Properties predicted by machine learning for real and hypothetical materials:

ML-r2SCAN run on Rh₂ZnGa₂ [P4/mbm, no. 127] finished: shear modulus G = 59 GPa
ML-r2SCAN run on La₂Ni₄Pt₃Sb [P2/m, no. 10] finished: shear modulus G = 43.5 GPa
ML-r2SCAN run on BaCaMnNbO₆ [P3m1, no. 156] finished: shear modulus G = 79 GPa
ML-r2SCAN run on Ba₇Ti(BO₃)₆ [R3̄, no. 148] finished: shear modulus G = 29.1 GPa
ML-r2SCAN run on Y₂Mg₃Pd₆Au [P4̄m2, no. 115] finished: shear modulus G = 30.7 GPa
ML-PBEsol run on Mg₂RuAl₃ [P6₃/mmc, no. 194] finished: shear modulus G = 56 GPa
ML-r2SCAN run on YSc₂MnOsN₃ [C2, no. 5] finished: shear modulus G = 108 GPa
ML-r2SCAN+U run on CrGeO₃ [R3̄, no. 148] finished: shear modulus G = 96 GPa
ML-r2SCAN+rVV10 run on CrNb4V2GeO20 [P2] finished: shear modulus G = 49.0 GPa
ML-r2SCAN run on CaCr3Te4 [P-43m] finished: shear modulus G = 4.72 GPa
ML-r2SCAN run on Pa5Te4 [I4/m] finished: shear modulus G = 29.3 GPa
ML-r2SCAN run on CeSiO [R3̄m, no. 166] finished: shear modulus G = 56 GPa
ML-r2SCAN+U run on TlMgCrF6 [Ima2] finished: shear modulus G = 28.7 GPa
ML-r2SCAN run on In2FeF6 [C2/m] finished: shear modulus G = 18.3 GPa
ML-r2SCAN+rVV10 run on ScNb₂SeF₉ [P1̄, no. 2] finished: shear modulus G = 19.8 GPa
ML-r2SCAN run on Ru₃Cu [Amm2, no. 38] finished: shear modulus G = 131 GPa
ML-r2SCAN run on UInCoCuIr2 [I4/mmm] finished: shear modulus G = 57 GPa
ML-r2SCAN run on MoOI₄ [I4/m, no. 87] finished: shear modulus G = 8.2 GPa
ML-r2SCAN run on BaNi₂AsP [I4mm, no. 107] finished: shear modulus G = 35.2 GPa
ML-r2SCAN run on MgSn3O7 [Pmn21] finished: shear modulus G = 78 GPa
ML-r2SCAN+rVV10 run on CsMg4Sb3 [C2/c] finished: shear modulus G = 15.9 GPa
ML-r2SCAN+rVV10 run on GeNb₂Te₄ [P2/m, no. 10] finished: shear modulus G = 27.2 GPa
ML-r2SCAN run on ordered Cs₀.₅Rb₀.₅C₄N₄ [P6/mmm, no. 191] finished: shear modulus G = 5.5 GPa
ML-r2SCAN run on Sr₃La₆In₇Pd₁₂ [Cm, no. 8] finished: shear modulus G = 22.5 GPa